Predictions of a model fitted to DFT (not simulated directly):

When Sr4Mg3CdO8 (space group I41/amd) (at 300 K) is calculated with ML-r2SCAN meta-GGA, the isotopically pure lattice thermal conductivity is 4 W/mK. We ran ML-r2SCAN+rVV10 on RbTaMoSeS3 (space group Pmm2) (at 300 K) and found that its isotopically pure lattice thermal conductivity is 6 W/mK. When ordered Hg0.5Cd0.5O (space group C2/m) (for T = 300 K) is calculated with ML-r2SCAN meta-GGA, the isotopically pure lattice thermal conductivity is 11 W/mK. We ran ML-r2SCAN meta-GGA on Tl2Ag2HgMg3As4Se12 (space group P1) and found that its mean κ_lat at 300 K with no phonon–isotope scattering (r2SCAN phonon BTE) is 0.28 W/mK. We ran ML-r2SCAN+U on MnNiCa3O6 (space group R-3c) (for T = 300 K) and found that its isotopically pure lattice thermal conductivity is 5 W/mK. We ran ML-r2SCAN+rVV10 on ordered Sr0.2Ca0.8Se0.875S0.125 (space group Pmma) (temperature: 300) and found that its mean κ_lat at 300 K with no phonon–isotope scattering (r2SCAN phonon BTE) is 6 W/mK. When Mo2SrO7 (space group Pa-3) is calculated with ML-r2SCAN+rVV10, the mean κ_lat at 300 K with no phonon–isotope scattering (r2SCAN phonon BTE) is 0.7 W/mK. We ran ML-r2SCAN+rVV10 on Zn2CdSe3 (space group P21) (temperature: 300) and found that its mean κ_lat at 300 K with no phonon–isotope scattering (r2SCAN phonon BTE) is 6 W/mK.